Machine-learning estimates, not calculations

According to surrogate DFT-HSE06, the Y-Al pair (Y_Mg–Al_Mg) in MgO (magnesia) has a pair binding energy (positive = bound) for neutral defects of 0.46 eV.
According to ML-estimated DFT-HSE06, the Sn-Sn pair (Sn_Si–Sn_Si) in alpha-quartz silicon dioxide (P3_221) has a pair binding energy (positive = bound) for neutral defects of -0.15 eV.
At the ML-DFT-HSE06 level, the Fe-Y pair (Fe_i–Y_Al) in AlN (aluminum nitride) (remark: shallow levels aren't counted) shows a charge-state transition level (+1/0) referenced to the VBM of 3.34 eV.
According to ML-DFT-HSE06, Ta on Zr's site next to interstitial K in monoclinic ZrO2 (P21/c) has a pair binding energy (positive = bound) for Ta_Zr (q = 0) + K_i (q = 0) → (Ta_Zr-K_i) (q = 0) of 0.33 eV.
At the surrogate DFT-HSE06 level, the Zr-Se pair (Zr_Ga–Se_O) in monoclinic gallium(III) oxide shows a pair binding energy (positive = bound) for Se_O (q = +2) + Zr_Ga (q = +1) → (Se_O-Zr_Ga) (q = +3) of -0.96 eV.
At the surrogate DFT-HSE06 level, the K-Y pair (K_i–Y_Hf) in monoclinic hafnia (P2_1/c) (remark: shallow levels aren't counted) shows a charge-state transition level (+1/0) referenced to the VBM of 0.3 eV.
At the ML-estimated DFT-HSE06 level, the Sn-In pair (Sn_B–In_B) in zinc-blende boron arsenide shows a pair binding energy (positive = bound) for Fermi energy at the valence band edge of -0.36 eV.
At the ML-DFT-HSE06 level, the K-Si pair (K_i–Si_Zr) in HfZrO4 (HZO) (Pc) (ordered alloy structure) shows a pair binding energy (positive = bound) for Si_Zr (q = -1) + K_i (q = +1) → (Si_Zr-K_i) (q = 0) of 0.86 eV.